Surrogate-model predictions for materials that may not exist (not calculations)

compound  symmetry  method  hyperbolic bandwidth [eV]
rhombohedral C34 Ti21 W28  R3  ML-r2SCAN meta-GGA  0.00